monolayer MoSSe (S side down) on Ir(110); ML-r2SCAN+rVV10; rigid work of separation 1.93 J m⁻²
iridium in #225, dilute In dopant; ML-r²SCAN; solution enthalpy referenced to the pure solute element 0.51 eV
Ti₂Fe₃As₂ in #160, (101̄1) surface; ML-r²SCAN; valence band maximum below the vacuum level 3.85 eV
KBSe₃ in #14, N-for-Se substitution, under the most favorable growth conditions for the defect; ML-r2SCAN+rVV10 with HSE06 band edges (remark: further charges may be stable); defect formation energy E^f for a mid-gap Fermi level 2.56 eV
K2CO3 in C2/c, Ba on K's site, in the growth that favours it most; ML-r2SCAN with HSE06 band edges (remark: further charges may be stable); defect formation energy E^f for a mid-gap Fermi level -0.13 eV
Pm-3n W(110) on P63/mmc MoS2(0001), fit 2; ML-r2SCAN+rVV10 with HSE06 band edges (remark: this method failed a lab check); n-SBH 0.62 eV
Mn₃B₂ in #127; ML-r²SCAN; average linear thermal expansivity at T = 300 K 8.4 10⁻⁶/K
Y₂Mg₃ScCuRh₂ in #189; ML-r²SCAN; formation energy -0.48 eV atom⁻¹
Be₈In₇BP₈S₈ in #1, (4̄12) surface; ML-r²SCAN; surface formation energy 0.69 J m⁻²
GeClF in P1; ML-r²SCAN; r2SCAN-calculated ε_inf 3.35
non-crystalline ZrSrOxNy (Zr:Sr = 72:28, O:N = 43:57); ML-r2SCAN with HSE06's shift (remark: a learned potential made the glass; this method failed a lab check); predicted optical band gap (Tauc) 2.92 eV
MgZrRhIn in #216; ML-PBEsol; predicted electronic band gap 0.50 eV